Machine-learning estimates, not calculations

crystal	theory	remark	result
orthorhombic ScAlN2(100) [wurtzite (11-20)]/spinel ZnCr2O4(111) stack	ML-r2SCAN+rVV10	-	work of separation (WoS) 2.31 J m-2
C2/m CuAl(10-1) on P63mc AlN(10-10)	ML-r2SCAN+rVV10	this method failed a lab check: work of separation	work of separation (WoS) 1.92 J m-2
tetragonal Sr2ZnN2(001)/rhombohedral NaYS2(10-14) stack	ML-r2SCAN+rVV10	-	work of separation (WoS) 1.46 J m-2
Y-terminated aluminium diboride-structured YB2(0001) covered by Sb(0001)	ML-r2SCAN+rVV10	this method has passed no lab check, and failed one on pairs that react	interfacial cleavage energy 1.47 J m-2
monoclinic Gd3BiO3(100)/palmierite-type Ba3V2O8(01-12) stack	ML-r2SCAN+rVV10	-	work of separation (WoS) 1.19 J m-2
Al(111) on Sr-ended SrZrO3(101) (orthorhombic perovskite structure)	ML-r2SCAN+rVV10	this method failed a lab check: a work of adhesion's change between two substrates	interfacial cleavage energy 1.18 J m-2
Im-3m Fe(110) on I4/mcm Fe2B(101)	ML-r2SCAN+rVV10	-	work of separation (WoS) 4.37 J m-2
cubic Mo3Si(110)/cubic SrF2(110) stack	ML-r2SCAN+rVV10	this method failed a lab check: work of separation	work of separation (WoS) 1.35 J m-2
tetragonal Ti5Te4(100)/cubic Xe(111) stack	ML-r2SCAN+rVV10	this method failed a lab check: work of separation	work of separation (WoS) 0.16 J m-2
Pnma FeB(110) on I-42d CuAlTe2(001)	ML-r2SCAN+rVV10	this method failed a lab check: work of separation	work of separation (WoS) 1.36 J m-2
orthorhombic Cr3C2(001)/NaCl-type LiI(110) stack	ML-r2SCAN+rVV10	this method failed a lab check: work of separation	work of separation (WoS) 0.79 J m-2
hexagonal Sm(0001)/cubic MgPd(110) stack	ML-r2SCAN+rVV10	-	work of separation (WoS) 2.29 J m-2
cubic FeNi3(110)/tetragonal GeO2(110) stack	ML-r2SCAN+rVV10	this method failed a lab check: work of separation	work of separation (WoS) 1.53 J m-2
face-centered cubic Pt(111)/cubic TbHg(100) stack	ML-r2SCAN+rVV10	-	work of separation (WoS) 4.85 J m-2
tetragonal Pd4Se(100)/tetragonal CuGaS2(101) stack	ML-r2SCAN+rVV10	this method failed a lab check: work of separation	work of separation (WoS) 1.9 J m-2
wurtzite-structured ZnO(11−20) covered by Pb(001)	ML-r2SCAN+rVV10	this method failed a lab check: a work of adhesion's change between two substrates	interfacial cleavage energy 0.65 J m-2
fluorite-structured NiSi2(110) covered by Au(001)	ML-r2SCAN+rVV10	this method has passed no lab check, and failed one on pairs that react	interfacial cleavage energy 2.46 J m-2
rhombohedral NaHoS2(10-14)/high-temperature BaGeO3(001) stack	ML-r2SCAN+rVV10	-	work of separation (WoS) 0.64 J m-2
CrB-type TaB(001)/D0a Cu3Al(001) stack	ML-r2SCAN+rVV10	-	work of separation (WoS) 4.11 J m-2
cubic CdTe(100)/B1 MgO(100) stack	ML-r2SCAN+rVV10	-	work of separation (WoS) 0.39 J m-2
tetragonal TiH2(101)/tetragonal Hf2Ge(112) stack	ML-r2SCAN+rVV10	-	work of separation (WoS) 2.5 J m-2
AlB2-type ThNi2(10-11)/rhombohedral TiNb3O6(10-11) stack	ML-r2SCAN+rVV10	this method failed a lab check: work of separation	work of separation (WoS) 1.71 J m-2
Fm-3m MgO(100) on Immm K2PtS2(011)	ML-r2SCAN+rVV10	-	work of separation (WoS) 0.4 J m-2
cubic YN(100)/α-Ge3N4(10-10) stack	ML-r2SCAN+rVV10	-	work of separation (WoS) 1.77 J m-2
Fm-3m CaF2(111) on C2/m Sc2Si2O7(010)	ML-r2SCAN+rVV10	-	work of separation (WoS) 1.1 J m-2
cubic ScAl3(100)/hexagonal VP(10-10) stack	ML-r2SCAN+rVV10	-	work of separation (WoS) 2.3 J m-2
monoclinic ZrTe3(10-1)/cubic CoGa(110) stack	ML-r2SCAN+rVV10	-	work of separation (WoS) 1.31 J m-2
Mg(0001) on Ta2Si(112) (CuAl2 structure)	ML-r2SCAN+rVV10	this method has passed no lab check, and failed one on pairs that react	interfacial cleavage energy 2.3 J m-2
TaN-terminated ε-Fe2N-structured Ta2N(10−11) covered by V(110)	ML-r2SCAN+rVV10	this method has passed no lab check, and failed one on pairs that react	interfacial cleavage energy 4.22 J m-2
Fe2P-structured Pd2Si(0001) covered by Ba(110)	ML-r2SCAN+rVV10	this method has passed no lab check, and failed one on pairs that react	interfacial cleavage energy 2.02 J m-2
cubic AlP(111)B/α-CaF2(111) stack	ML-r2SCAN+rVV10	-	work of separation (WoS) 0.7 J m-2
CrB-type NiB(110)/hexagonal ScTe(10-10) stack	ML-r2SCAN+rVV10	-	work of separation (WoS) 1.67 J m-2